Estimates from a network trained on simulations for possibly hypothetical materials:

According to ML-r²SCANh, Mg2TiO4 in R-3 has a high-frequency dielectric constant of 2.86.
According to ML-r²SCAN+rVV10, the (110) surface of SrCaMgAsP in Cmc21 (from the bulk band edges) has an ionization potential of 3.41 eV.